Estimates, from a fitted model

Columns: ML-estimated band gap [electron-volts]; ML-estimated thermal conductivity [W/(m K)]; ML-estimated average atomic volume [Å³]; ML-estimated formation enthalpy [eV/atom]
Cu3Sb0.1Bi5.9S10I = 0.77 0.490 24 -0.37
FeCr2S2Tl3Cl7 = 1.70 0.61 24 -1.11
Ag2ZrF2(TeO3)2 = 3.07 0.63 14.6 -1.78
Rb2Ir2O7 = 0.76 2.47 17.5 -1.06
NaSb(AsS3)2 = 1.96 0.84 24 -0.39
Ca10Si16(B2O17)3 = 7.82 2.61 11.4 -3.23
Ce2Mo2O7 = 0.74 3.46 12.8 -2.92
BeI0.7Br1.3 = 5.62 1.96 30 -1.02
In0.02TePb0.98 = 0.33 1.91 33 -0.36
Zr3H2O7 = 5.21 3.83 10.5 -3.11
SrTe0.15Se0.85 = 3.65 3.91 31 -2.28
Cd0.64TeHg0.36 = 0.63 1.06 34 -0.37
K2Ca2Al2ReH19 = 3.59 2.09 11.0 -0.28
AlBiSeF4 = 2.90 1.20 16.4 -2.61
CuIrO2 = 1.90 14.8 12.0 -0.67
Na1.2Y0.13Nb0.87Cl6 = 2.87 0.80 27 -1.68
Na3Nb3(BO6)2 = 3.76 2.21 11.9 -2.70
Bi0.6Sc0.4PO4 = 4.20 2.09 13.1 -2.50
Nd3Si6N11 = 3.89 6.7 12.2 -1.48
NbAgS2O7 = 3.01 1.39 13.7 -1.63
CsZn0.09W1.91O6 = 3.23 1.84 15.6 -2.27
Na0.25Rb0.75F2 = 3.26 1.08 17.3 -1.96
Sr6Ga2SnSe11 = 2.16 0.62 28 -1.62
CaCrCuS3 = 1.33 1.40 17.9 -1.25
ZnHg3(TeCl2)2 = 2.58 0.388 29 -0.76
CeS0.9O0.1F = 2.10 2.20 18.3 -3.42
BaEuBrO2 = 2.94 2.69 21 -3.12
MgGaAsS = 2.40 8.1 23 -0.94
EuI3 = 1.71 0.95 40 -1.50
NdZnSO = 2.92 2.37 17.7 -2.39
NaZnN = 1.43 7.1 12.9 -0.23
CsCBrCl2 = 4.01 0.62 31 -1.00